# Neural-network predictions for possibly hypothetical materials (not first-principles results)

YBiGaSbO7 [P21], at 300 K; ML-DFT (r2SCAN); isotopically pure lattice thermal conductivity 3.23 W/(m K)
tetragonal BaMo₄O₈(AsO₄)₂ [I4̄2m, tetragonal], O vacancy (V_O); ML-hybrid DFT (HSE06) (remark: further charges may be stable); transition level above valence band (+1/0) 1.28 eV
tetragonal Si₂SeS₃ [P4₂/nmc, tetragonal]; ML-r²SCAN+rVV10; mean lattice thermal conductivity with one isotope of each element at 300 K by the Boltzmann equation in r2SCAN 15.0 W/(m K)
Pd(001) on TiO2-ended BaTiO3(001) (cubic perovskite structure); ML-r²SCAN+rVV10 with HSE06 band edges; electron barrier 0.46 eV
tetragonal Pd₂CuAu [P4/mmm, tetragonal]; ML-DFT (r2SCAN); bulk modulus 170 GPa
monoclinic RbNaMgCl₄ [P2₁/m, monoclinic]; ML-hybrid DFT (HSE06); predicted band gap 6.23 eV
orthorhombic C₇H₇BF₃KO [Pca2₁, orthorhombic]; ML-r²SCAN+rVV10; formation energy -0.84 eV/atom
ML SnS₂ supported on Rh(111); ML-r²SCAN+rVV10; unrelaxed work of separation 3.16 J/m²
amorphous Ge50Sb30Te20; ML-r²SCAN+rVV10 (remark: a learned potential made the glass); density 5.67 g/cm³
AlV3O9 [C2/c], Fe on V's site; ML-hybrid DFT (HSE06) (remark: further charges may be stable); transition level above valence band (0/-1) 1.95 eV
hexagonal GaBH₈N₂ [P6̄m2, hexagonal], H-on-B antisite defect (H_B), at the allowed chemical potentials that minimize its formation energy; ML-r²SCAN with HSE06 band edges (remark: further charges may be stable); formation energy with Fermi level in mid gap 1.52 eV
amorphous Ge56Al30Si12Ga2 oxide; ML-r²SCAN with HSE06's shift (remark: a learned potential made the glass; this method failed a lab check); predicted Tauc gap 4.69 eV
trigonal Cr₂₈NiGa₂₇C₁₄ [P3, trigonal]; ML-r²SCAN+D4; formation energy -0.08 eV/atom
triclinic Pb₂HgO₂(CaO₄) [P1̄, triclinic]; ML-DFT (r2SCAN); shear modulus 27.7 GPa
monoclinic Ag₂CdGeTe₂S₂ [C2, monoclinic]; ML-hybrid DFT (HSE06); predicted band gap 1.13 eV
monoclinic LaO₂ [C2/m, monoclinic]; ML-DFT (r2SCAN) (remark: without LO-TO splitting); highest zone-center phonon frequency 889 cm-1